# Learned estimates of DFT results for materials that may not exist (not calculations)

ML-HSE06 on a learned potential's paths run on cubic Ca2Sn (Fm-3m), interstitial Sn diffusion, path: the easiest finished: migration energy ΔEm = 0.94 eV